# Values estimated by a neural network for materials that may not exist (not first-principles results)

We ran ML-r2SCAN+rVV10 on GeS2 in bilayer form (remark: this method failed a lab check) and found that its work of separation W_sep is 0.243 J/m^2.